ML-DFT-r2SCAN gives Fe₄TiScZr₂ (P2/m) a transverse sound velocity of 2.7 km s⁻¹. ML-DFT-r2SCAN gives Ga₄ZnSc₃La₂ (P4̄m2) a spectral extent of optical hyperbolicity of 0.00 eV.